# Predictions of a model fitted to DFT for possibly hypothetical materials (not calculations)

amorphous Ga64Ti36 oxide; ML-hybrid DFT (HSE06) (remark: a learned potential made the glass); predicted E_g including tail states 4.26 eV
melt-quenched amorphous Si22.7Ta6.6La3.6O67.2; ML-DFT (r2SCAN) (remark: a learned potential made the glass); predicted E_g including tail states 4.10 eV
melt-quenched amorphous germanium-silicon-arsenic-sulfur (8 at.% Ge, 5 at.% Si, 9 at.% As and 78 at.% S); ML-r²SCAN+D3 (remark: a learned potential made the glass); predicted energy gap excluding band tails 2.42 eV
melt-quenched amorphous Al16.8Si10.1Mg6Ta4.5O62.6; ML-DFT (r2SCAN) (remark: a learned potential made the glass); predicted E_g including tail states 4.09 eV
melt-quenched amorphous germanium-arsenic-tellurium-selenium (14 at.% Ge, 17 at.% As, 21 at.% Te and 48 at.% Se); ML-r²SCAN+D3 (remark: a learned potential made the glass); predicted energy gap excluding band tails 1.45 eV
amorphous Si77Ta18Y5 oxide; ML-DFT (r2SCAN) (remark: a learned potential made the glass); predicted E_g including tail states 4.17 eV
amorphous Al80La20 oxide; ML-DFT (r2SCAN) (remark: a learned potential made the glass); predicted E_g including tail states 4.13 eV
melt-quenched amorphous germanium-tellurium (14 at.% Ge and 86 at.% Te); ML-hybrid DFT (HSE06) (remark: a learned potential made the glass); predicted energy gap excluding band tails 1.20 eV
amorphous Mg49Sc38S13 oxide; ML-hybrid DFT (HSE06) (remark: a learned potential made the glass); predicted E_g including tail states 5.10 eV
melt-quenched amorphous Si21.4Al12Mg2.9O63.7; ML-DFT (r2SCAN) (remark: a learned potential made the glass); predicted E_g including tail states 4.58 eV
amorphous Si55Al45 oxynitride with 32% N; ML-hybrid DFT (HSE06) (remark: a learned potential made the glass); predicted E_g including tail states 4.50 eV
amorphous Pt oxynitride with 32% N; ML-hybrid DFT (HSE06) (remark: a learned potential made the glass); predicted E_g including tail states 2.76 eV
amorphous Ge48Si18Se21Te13; ML-r²SCAN+D3 (remark: a learned potential made the glass); predicted energy gap excluding band tails 1.26 eV
amorphous Al53Sb47 oxide; ML-DFT (r2SCAN) (remark: a learned potential made the glass); predicted E_g including tail states 2.90 eV
amorphous As15Ge4Si8Te73; ML-r²SCAN+D3 (remark: a learned potential made the glass); predicted energy gap excluding band tails 1.01 eV
melt-quenched amorphous Y17.1Si16.7Sr9O36.1N21.2; ML-hybrid DFT (HSE06) (remark: a learned potential made the glass); predicted E_g including tail states 3.81 eV
amorphous Si42Ge4S41Se13; ML-hybrid DFT (HSE06) (remark: a learned potential made the glass); predicted energy gap excluding band tails 2.80 eV
melt-quenched amorphous arsenic-tellurium-selenium (14 at.% As, 62 at.% Te and 24 at.% Se); ML-hybrid DFT (HSE06) (remark: a learned potential made the glass); predicted energy gap excluding band tails 1.33 eV
melt-quenched amorphous Si29.97Al5.85Y0.73O50.76N12.69; ML-hybrid DFT (HSE06) (remark: a learned potential made the glass); predicted E_g including tail states 4.96 eV
amorphous As89Ti11 oxide; ML-hybrid DFT (HSE06) (remark: a learned potential made the glass); predicted E_g including tail states 4.35 eV
melt-quenched amorphous Mg22.1Al13.4Si5.6La2.2O56.7; ML-hybrid DFT (HSE06) (remark: a learned potential made the glass); predicted E_g including tail states 4.99 eV
melt-quenched amorphous Sr16.5La14.9Si9.9O58.7; ML-hybrid DFT (HSE06) (remark: a learned potential made the glass); predicted E_g including tail states 4.90 eV
amorphous Se88Ta12 oxynitride with 36% N; ML-hybrid DFT (HSE06) (remark: a learned potential made the glass); predicted E_g including tail states 3.02 eV
melt-quenched amorphous Si27.3Y7.3O65.5; ML-hybrid DFT (HSE06) (remark: a learned potential made the glass); predicted E_g including tail states 5.94 eV